Crystal, Space group, Theory, Formation energy [eV per atom]
CSbTi3, P63/m, ML-r2SCAN meta-GGA, -0.72